Surrogate-model predictions

[ML-predicted r²SCAN+rVV10] Pm-3m ZrRu(110) on R-3m Ba3V2O8(01-12) (remark: this method failed a lab check: work of separation): W_sep = 1.3 J m-2
[ML-predicted r²SCAN+rVV10] TaNi2 (110)/AlP (110) (remark: this method failed a lab check: work of separation): W_sep = 2.57 J m-2
[ML-predicted r²SCAN+rVV10] Cu (001)/CdF2 (111) stack (remark: this method failed a lab check: a work of adhesion's change between two substrates): W_sep = 0.85 J m-2
[ML-predicted r²SCAN+rVV10] Pnma SrNbO3(101) on Fm-3m YP(100): W_sep = 1.96 J m-2
[ML-predicted r²SCAN+rVV10] AgI (100)/BaZrO3 (100): W_sep = 0.56 J m-2
[ML-predicted r²SCAN+rVV10] ScB2 (0001)/hexagonal ZnS (0001)A (remark: this method failed a lab check: work of separation): W_sep = 1.95 J m-2
[ML-predicted r²SCAN+rVV10] Ca (001)/SrSnO3 (001) stack (remark: this method failed a lab check: a work of adhesion's change between two substrates): W_sep = 2.72 J m-2
[ML-predicted r²SCAN+rVV10] Cd (0001)/PdCoO2 (01−12) stack (remark: this method has passed no lab check, and failed one on pairs that react): W_sep = 1.28 J m-2
[ML-predicted r²SCAN+rVV10] IrGe (101)/LaCu2 (10-11): W_sep = 2.84 J m-2
[ML-predicted r²SCAN+rVV10] P2/c InNbO4(110) on Pnma GdGaO3(100): W_sep = 2.35 J m-2
[ML-predicted r²SCAN+rVV10] Cu2S (101)/PdS2 (001): W_sep = 0.52 J m-2
[ML-predicted r²SCAN+rVV10] NiB (010)/SnO2 (110) (remark: this method failed a lab check: work of separation): W_sep = 1.26 J m-2
[ML-predicted r²SCAN+rVV10] TaN (11-20) [P-6m2]/cubic HfO2 (110) (remark: this method failed a lab check: work of separation): W_sep = 3.07 J m-2
[ML-predicted r²SCAN+rVV10] Co (0001)/C-terminated WC (0001) stack (remark: this method has passed no lab check, and failed one on pairs that react): W_sep = 6.31 J m-2
[ML-predicted r²SCAN+rVV10] YSb (100)/YB2 (10-11): W_sep = 1.47 J m-2
[ML-predicted r²SCAN+rVV10] Ti6Ge5 (010)/NbIr (100): W_sep = 4.17 J m-2
[ML-predicted r²SCAN+rVV10] P63/mmc Tb(0001) on Im-3m Nb(110): W_sep = 3.11 J m-2
[ML-predicted r²SCAN+rVV10] Ba3SnO (110)/LuRh2 (110): W_sep = 1.81 J m-2
[ML-predicted r²SCAN+rVV10] NiSb (10-10)/Ni3Sn4 (20-1): W_sep = 1.65 J m-2
[ML-predicted r²SCAN+rVV10] RuSb2 (010)/cubic GeTe (110): W_sep = 0.89 J m-2
[ML-predicted r²SCAN+rVV10] ZrB12 (111)/AgI (111)A (remark: this method failed a lab check: work of separation): W_sep = 0.95 J m-2
[ML-predicted r²SCAN+rVV10] ErMg (111)/ZnTiO3 (0001) (remark: this method failed a lab check: work of separation): W_sep = 3.24 J m-2
[ML-predicted r²SCAN+rVV10] NbSi2 (0001)/Pt3Si (11-1): W_sep = 3.94 J m-2
[ML-predicted r²SCAN+rVV10] Cs (100)/Fe (100): W_sep = 0.49 J m-2
[ML-predicted r²SCAN+rVV10] Cu3Al (021)/Co2FeAl (111): W_sep = 3.9 J m-2
[ML-predicted r²SCAN+rVV10] Er (0001)/ZnTe (110) (remark: this method failed a lab check: work of separation): W_sep = 1.86 J m-2
[ML-predicted r²SCAN+rVV10] CoSi2 (110)/Lu (10-10): W_sep = 3.66 J m-2
[ML-predicted r²SCAN+rVV10] Fm-3m Cs2GeF6(111) on F-43m BP(111)B: W_sep = 0.22 J m-2
[ML-predicted r²SCAN+rVV10] Al (110)/WC (11-20): W_sep = 3.59 J m-2
[ML-predicted r²SCAN+rVV10] YbSi2 (11-20)/Pt (111): W_sep = 4.24 J m-2
[ML-predicted r²SCAN+rVV10] Ti2O (0001)/Zr5Si3 (0001): W_sep = 4.06 J m-2
[ML-predicted r²SCAN+rVV10] Pm-3m SrTl(110) on Pm-3m SrMg(100): W_sep = 1.22 J m-2